Crystal & Space group & System & Theory & Remark & Result \\
\hline
cubic ordered MgTe$_{0.25}$Se$_{0.75}$ & P$\bar{4}$3m, No. 215 & - & ML-HSE06 & - & high-frequency dielectric constant ε$_{∞}$ 4.45 \\
bilayer CoNiS4 & - & - & ML-r2SCAN+rVV10 & this method failed a lab check & reversible work of separation per unit interface area 0.791 J/m2 \\
tetragonal NbNiTeRuSe & P$\bar{4}$2m, No. 111 & - & ML-r2SCAN+rVV10 & - & enthalpy of formation -0.42 eV/atom \\
Cu$_{3}$Au(111) coating on ZrO2-terminated BaZrO$_{3}$(001) (cubic perovskite type) & - & - & ML-r2SCAN+rVV10 & this method failed a lab check & interfacial cleavage energy 1.04 J/m2 \\
Zr3WN & C2/m & - & ML-PBEsol & - & estimated band-gap energy 0.00 eV \\
Pm$\bar{3}$m Ba$_{3}$SnO(111)/R$\bar{3}$m Sr$_{3}$V$_{2}$O$_{8}$(0001) Schottky contact & - & - & ML-r2SCAN+rVV10 with HSE06 band edges & this method failed a lab check & Schottky barrier to the conduction band 0.65 eV \\
amorphous Ta$_{0.9}$Si$_{0.1}$O$_{2.45}$/InGaP$_{2}$ insulator-semiconductor interface & - & - & ML-r2SCAN with hybrid band edges & a learned potential made the glass; this method failed a lab check & conduction band step from the semiconductor to the insulator 1.21 eV \\
monoclinic C$_{14}$H$_{10}$N$_{4}$O$_{6}$ & P2$_{1}$/c, No. 14 & - & ML-r2SCAN+rVV10 & - & electron band mass 6.0 m₀ \\
R-3 NiTiO3(0001) on Fm-3m BaO(100) & - & - & ML-r2SCAN+rVV10 with HSE06 band edges & - & valence band step from the substrate to the film -1.08 eV \\
amorphous Ga50Sn40In10 oxide & - & - & ML-r2SCAN+rVV10 & a learned potential made the glass & density 6.09 g/cc \\
BaHf0.5Ti0.5O3/YInO3 on NdScO3(001) & - & - & an ML model of a dielectric-dependent hybrid with spin–orbit coupling & this method failed a lab check & valence band step from the second layer to the first layer -0.20 eV \\
melt-quenched amorphous Al$_{2}$O$_{3}$-SiO$_{2}$-Sc$_{2}$O$_{3}$ (molar ratio 44.3:47.3:8.4) & - & - & ML-r²SCAN & a learned potential made the glass & per-atom formation energy -3.12 eV/atom \\
P2$_{1}$/c Ag$_{2}$SiS$_{3}$(001)/Pnma Ca$_{2}$Si(100) interface & - & - & ML-r2SCAN+rVV10 & this method failed a lab check & work of separation (WoS) 1.62 J/m2 \\
orthorhombic AuSc$_{2}$Ge$_{3}$ & Fmmm, No. 69 & - & ML-r²SCAN & - & enthalpy of formation -0.55 eV/atom \\
Ti2MoPd & Fm-3m & - & ML-r2SCAN+rVV10 & - & estimated band-gap energy 0.00 eV \\
GdEr3GeS8 & P-1, no. 2 & - & ML-r²SCAN & - & hole effective mass 1.35 m₀ \\
fcc Pd & - & dilute Ga solute & ML-r²SCAN & - & heat of solution with respect to the pure elemental solute -2.02 eV \\
AgZn(SO4)2 & C2/m & - & ML-HSE06 & - & estimated band-gap energy 1.66 eV \\
a-Hf23.5Si11.3Sr4.3O34.7N26.2 & - & - & ML-r2SCAN+rVV10 & a learned potential made the glass & density 7.34 g/cc \\
P41212 Ti5Si4(100) on Pmc21 InGaN2(010) [wurtzite (10-10)] & - & - & ML-r2SCAN+rVV10 & this method failed a lab check & work of separation (WoS) 3.12 J/m2 \\
1L-GaS/Al(111) & - & - & ML-r2SCAN+rVV10 & - & work of adhesion W$_{adh}$ for rigid separation 0.30 J/m2 \\
LaGaO3 & Pnma & at 300 K & ML-r²SCAN & - & lattice contribution to thermal conductivity in the isotopically pure limit 4.9 W m⁻¹ K⁻¹ \\
triclinic GaPdF$_{6}$ & P$\bar{1}$, No. 2 & - & ML-HSE06 & - & estimated band-gap energy 2.88 eV \\
crystalline Re on top of amorphous SiO$_{2}$ & - & - & ML-r²SCAN & a learned potential made the glass; this method failed a lab check & WF_eff 4.55 eV \\
tetragonal AlMg$_{2}$Li$_{5}$P$_{4}$ & I$\bar{4}$2m, No. 121 & Al-on-P antisite & ML-r2SCAN with HSE06 band edges & further charges may be stable & acceptor ionization energy (0/-) 1.42 eV \\
orthorhombic Os$_{2}$Si$_{3}$ & Pbcn, No. 60 & H interstitial & ML-r2SCAN with HSE06 band edges & further charges may be stable & (+/0) donor level above the valence band 1.48 eV \\
P6$_{3}$/mmc Dy(10$\bar{1}$1)/P4$_{2}$/nmc ZrO$_{2}$(001) Schottky contact, fit 3 & - & - & ML-r2SCAN+rVV10 with HSE06 band edges & this method failed a lab check; 4f levels left out & Schottky barrier to the conduction band 0.79 eV \\
orthorhombic Sr$_{2}$GeS$_{4}$ & Pnma, No. 62 & S-on-Ge antisite, in the growth that favours it most & ML-r2SCAN with HSE06 band edges & further charges may be stable & defect formation energy E^f for a mid-gap Fermi level 2.15 eV \\
AlGaAs$_{2}$(110) covered by Hf & - & - & ML-r²SCAN & - & specific interfacial energy -0.32 J/m2 \\
V7Al45 & C2/m & (100) surface & ML-r²SCAN & - & WF 4.28 eV \\
amorphous Ge38S51Te11 & - & - & ML-r2SCAN+rVV10 & a learned potential made the glass & density 3.50 g/cc \\
crystalline Ti$_{3}$IrC$_{4}$ on top of amorphous HfO$_{2}$, with 7 interfacial O atoms per nm² & - & - & ML-r²SCAN & a learned potential made the glass & work of adhesion W$_{ad}$ for rigid separation 3.22 J/m2 \\